Machine-learning estimates, not calculations

{"formula": "monoclinic ZrO2", "sg": "P21/c", "case": "Al on Zr's site next to Be on Zr's site", "xc": "estimated HSE06", "remark": "shallow levels aren't counted", "transition level ε(-1/-3) measured from the VBM [eV]": 1.91}